Estimates, from a fitted model

Table. ML-estimated volume per atom [Å³].
ZnNa2F4 (space group I4/mmm) | 12.47
Mn5NiP3 | 12.55
Sm2Ge5Ir3 | 18.01
ZnMn2Te2S2O14 | 13.19
Tc4Bi3Cl5O10 | 16.89
Pb2Fe3BiO8 | 13.69
KCdAs | 27.7
Cs2MnP2H6O8 (space group C2/m) | 13.52
KBeP | 21.4
Rb2Pt0.95Pd0.05As2 | 30.7
Sr1.99Ca0.01DyNbO6 | 14.10
Sn3Yb5 | 29.2
PH11AuC6Br3F2 | 13.65
KInSe2O8 (space group Pbcn) | 15.21
CrCsKO4 | 19.13
BaH2CSeO3F | 13.50
Mg2BrOF | 15.01
RbSeO2F | 18.71
H2O23Re6S2Sr4 (space group C2/c) | 13.98
Fe0.87Co0.13B | 8.20
Y8CaO5 | 19.41
ZnC12N4Cl2 | 16.34
C6Cl4NaO2 | 17.13
Yb8Si3P5 | 22.1
SbCo6O8Cl5 | 15.13
PtSi2.097P0.233 | 15.59
La9H7O27 | 12.55
P6Ga4Cu3O24 | 11.54
Al4As5O13 | 13.48
Ni12Zr2As7 (space group P-6) | 13.17
MoH3Ag2F2O2 | 11.75
Er2Ca9C4Cl8 | 22.1